compound	symmetry	functional	Abbe number
cesium tin chloride CsSn2Cl5	I4/mcm, #140	ML-r2SCAN+rVV10 shifted to the HSE06 gap	17.4
cesium rubidium iron fluoride Cs2RbFeF6	Fm-3m, #225	ML-r2SCAN+U shifted to the HSE06 gap	66
potassium sodium lead fluoride KNa2PbF8	P2/m, #10	ML-r2SCAN shifted to the HSE06 gap	36.2
CoAl3Na12P6S25	P1, #1	ML-r2SCAN shifted to the HSE06 gap	20.3
TcHg2Br5Cl	I4mm, #107	ML-r2SCAN+rVV10 shifted to the HSE06 gap	8.2
RbCs2NO4	Imm2, #44	ML-r2SCAN shifted to the HSE06 gap	46.0
Rb2SrPt2(CN)8	P4/mmm	ML-r2SCAN shifted to the HSE06 gap	12.8
Sn4H2CuBr3O4	P21/c	ML-r2SCAN+rVV10 shifted to the HSE06 gap	10.7
IrAl2La2Se2O6	P-1, #2	ML-r2SCAN shifted to the HSE06 gap	9.5
KFe(TaO3)(VO4)	P-1	ML-r2SCAN+U shifted to the HSE06 gap	20.1
NaIn(NO3)(PO4)	P4/mmm	ML-r2SCAN+U shifted to the HSE06 gap	47.7
scandium zirconium oxide Sc2ZrO5	Cc, #9	ML-r2SCAN shifted to the HSE06 gap + SOC	37.6